Estimated by a model fitted to DFT

Task: estimate the ML-r2SCAN+rVV10 result for Pm-3m ScRh3(110) on R-3m KLaTe2(10-14) (remark: this method failed a lab check: work of separation).
Answer: work per unit area to separate the interface into two free surfaces 1.65 J m⁻²

Task: estimate the ML-r2SCAN+rVV10 result for Ti3AlN(100) on CsGeI3(11-20) (remark: this method failed a lab check: work of separation).
Answer: work per unit area to separate the interface into two free surfaces 1.66 J m⁻²